# Learned estimates of DFT results for known or invented materials (not first-principles results)

Q: What does ML-r2SCAN+rVV10 give for monolayer PtS2 on Co(0001)?
A: The unrelaxed interfacial cleavage energy is 1.6 J/m^2.

Q: What does ML-r2SCAN+rVV10 give for monolayer BiOBr on PtTe?
A: The unrelaxed interfacial cleavage energy is 0.2 J/m^2.

Task: estimate the ML-r2SCAN+rVV10 result for 1L-GeS/RuO2(110).
Answer: unrelaxed interfacial cleavage energy 2.1 J/m^2

Q: What does ML-r2SCAN+rVV10 give for 1L-WS2/NbN(100)?
A: The unrelaxed interfacial cleavage energy is 1.0 J/m^2.

Q: What does ML-r2SCAN+rVV10 give for monolayer WSe2 on Cu(110)?
A: The unrelaxed interfacial cleavage energy is 0.9 J/m^2.

Task: estimate the ML-r2SCAN+rVV10 result for 1L-GaS/Bi(01-12).
Answer: unrelaxed interfacial cleavage energy 0.3 J/m^2

Q: What does ML-r2SCAN+rVV10 give for 1L-BiOI/TaN(110)?
A: The unrelaxed interfacial cleavage energy is 1.2 J/m^2.

Q: What does ML-r2SCAN+rVV10 give for 1L-MoSe2/Cu(111)?
A: The unrelaxed interfacial cleavage energy is 0.9 J/m^2.

Task: estimate the ML-r2SCAN+rVV10 result for 1L-PtSe2/In(101).
Answer: unrelaxed interfacial cleavage energy 0.6 J/m^2

Task: estimate the ML-r2SCAN+rVV10 result for 1L-h-BN/1T-TaS2.
Answer: unrelaxed interfacial cleavage energy 0.3 J/m^2

Task: estimate the ML-r2SCAN+rVV10 result for 1L-MoSSe (S side down)/Sb(0001).
Answer: unrelaxed interfacial cleavage energy 0.3 J/m^2

Task: estimate the ML-r2SCAN+rVV10 result for 1L-BiOI/graphite.
Answer: unrelaxed interfacial cleavage energy 0.3 J/m^2

Task: estimate the ML-r2SCAN+rVV10 result for monolayer Bi2Te3 on W(110).
Answer: unrelaxed interfacial cleavage energy 3.3 J/m^2

Task: estimate the ML-r2SCAN+rVV10 result for 1L-SnS2/Hf(0001).
Answer: unrelaxed interfacial cleavage energy 8.5 J/m^2

Task: estimate the ML-r2SCAN+rVV10 result for 1L-HfS2/Au(110).
Answer: unrelaxed interfacial cleavage energy 0.7 J/m^2

Task: estimate the ML-r2SCAN+rVV10 result for 1L-WSe2/RuO2(110).
Answer: unrelaxed interfacial cleavage energy 0.4 J/m^2